Estimates, from a fitted model

For each compound: ML-estimated highest phonon frequency [cm⁻¹]; ML-estimated formation enthalpy [eV/atom]; ML-estimated bulk modulus [GPa]; ML-estimated Debye θ [K]; ML-estimated melting point T_m [K]
Cs2LiAlCl6 = 399 -2.21 18.4 190 722
TaS0.3708N0.5562 = 610 -1.10 236 354 2386
Tb2CNd2O8 [#60] = 1235 -3.41 131 386 2017
CdAsPt5 = 226 -0.27 192 232 1456
GaSb0.31P0.69 = 361 -0.40 78 370 1291
La1.8Yb0.2MnNiO6Pb0.1 [#14] = 655 -2.80 155 404 1868
Sr2RbIO6 = 730 -2.03 81 340 1711
EuTe3 = 175 -0.98 36.6 163 1183
Ag3BrF2 = 207 -0.89 56 165 727
C0.3O0.7BrN = 2320 0.10 8.4 141 288
RbSrClO [Pnma] = 361 -2.55 38.6 250 1351
Ti10H10Pd = 1291 -0.41 131 513 1358
TiBiRhPbO6 = 720 -1.77 107 312 1361
strontium samarium oxide (SrSm2O4) = 577 -3.58 112 385 2357
Li2Cu(TeO4)2 = 818 -1.48 84 438 1183
VYHAsO5 = 1676 -2.37 91 413 1381